ML-DFT (r2SCAN) gives the (110) surface of Cu3AuTe2 (space group I4132) an ionization potential of 4.78 eV. ML-DFT (r2SCAN) gives a PbTe6O13(3-1-21) slab (space group R-3, rhombohedral) an ionization potential of 5.93 eV. ML-DFT (r2SCAN) predicts that an AgRhTiO4(001) slab (space group Imma, orthorhombic) has an ionization potential of 4.99 eV. ML-r2SCAN+rVV10 gives a Cs3Li2CuTe3(011) slab (space group P-1, triclinic) an ionization potential of 2.88 eV.